CsNaFeGe4O10 [P-1] is characterized by an ML-estimated band gap of 2.7 eV.